Output of a DFT surrogate for real and hypothetical materials (not first-principles results):

With ML-HSE06 hybrid DFT, we obtain for BiGaO3 (space group I4/m, tetragonal) an electronic permittivity of 4.60.
With ML-r2SCAN+U, with HSE06's ε∞, we obtain for Fe2GeMnO6 (space group R3, rhombohedral) a static permittivity of 16.5.
Calculations on RaTe (space group Fm-3m) with ML-r2SCAN+rVV10 yield a hole mass of 0.77 m_e.
Calculations on non-crystalline S84Se8Si8 with ML-r2SCAN+D3 (remark: a learned potential made the glass) yield an estimated gap without tail states of 2.46 eV.
With ML-r2SCAN+rVV10, we obtain for Ca5O13SY3 (space group P21, monoclinic) an estimated band gap of 1.19 eV.
With ML-r2SCAN+rVV10 with HSE06 band edges, we obtain for the half-Heusler TmNiSb(110)/tetragonal PbTiO3(210) heterojunction (remark: 4f levels left out) a valence offset (film less substrate) of 2.46 eV.
Calculations on Dy7Se12Ti (space group P4/mmm, tetragonal) with ML-HSE06 hybrid DFT (remark: 4f levels left out) yield an estimated band gap of 1.24 eV.
Calculations on tetragonal Rb2CaH4(001) covered by tetragonal CuAlS2(110) with ML-r2SCAN+rVV10 (remark: this method failed a lab check) yield a work of separation of 0.47 J/m².
With ML-GGA-PBEsol, we obtain for Pd7TiZn7Zr (space group P-6m2, hexagonal) a bulk modulus of 156 GPa.
With ML-r2SCAN with hybrid band edges, we obtain for InSb covered by amorphous Dy2Si2O7 (remark: a learned potential made the glass; this method failed a lab check; 4f levels left out) an electron barrier of 3.89 eV.
With ML-r2SCAN+U and HSE06, we obtain for As2InO3S3 (space group P-1, triclinic) an electronic permittivity of 4.36.
Calculations on a neutral Sr vacancy in SrMnS2 (space group P21/c) (Sr-rich) with ML-r2SCAN+rVV10 yield a defect formation energy of 6.15 eV.
With ML-r2SCAN meta-GGA, we obtain for Al2H12Hf3N3O12 (space group C2/c, monoclinic) a hole mass of 12.7 m_e.
With ML-r2SCAN meta-GGA, we obtain for the (2-1-13) facet of O12RhTlW3 (space group R-3, rhombohedral) a surface energy of 0.66 J/m2.
Calculations on Zn on Te's site in MgZnTe2 (space group P-4m2) with ML-r2SCAN+rVV10 with HSE06 band edges (remark: further charges may be stable) yield a transition level above valence band (0/-1) of 1.92 eV.
Calculations on Ge0.96875Sn0.03125/Si0.5Ge0.5 on Si0.75Ge0.25(001) with ML-HSE06 with spin–orbit coupling (remark: this method failed a lab check) yield an electron barrier from the first layer into the second of -0.18 eV.
Calculations on CsTlMnCl4 (space group P-1) with ML-r2SCAN+rVV10 yield a mean electron mass of 1.62 m_e.
With ML-r2SCAN+rVV10, we obtain for Rb4Pu3ZrTa3S12 (space group I-4) a plasma frequency of 0.41 eV.
Calculations on LuSe2 (space group P21/c, monoclinic) with ML-r2SCAN+rVV10 (remark: without LO-TO splitting) yield a top optical phonon of 209 cm-1.
With ML-r2SCAN meta-GGA, we obtain for N3Sc2Ti (space group P63/mmc, hexagonal) a bulk modulus of 232 GPa.
With ML-HSE06 hybrid DFT, we obtain for a substitutional Er impurity at the Sr site in O8P2SrZr (space group P-1, triclinic) (remark: further charges may be stable; 4f levels left out) a transition level above valence band (+1/0) of 5.03 eV.
Calculations on Au2Pd6Zn (space group C2/m, monoclinic) with ML-r2SCAN meta-GGA yield a bulk modulus of 172 GPa.
With ML-r2SCAN meta-GGA, we obtain for Ni5Sn2S7 (space group C2) a shear modulus of 32.2 GPa.
With ML-r2SCAN+rVV10, we obtain for cubic LaMg(110) covered by cubic ScAuSn(110) (remark: this method failed a lab check) a work of separation of 2.37 J/m².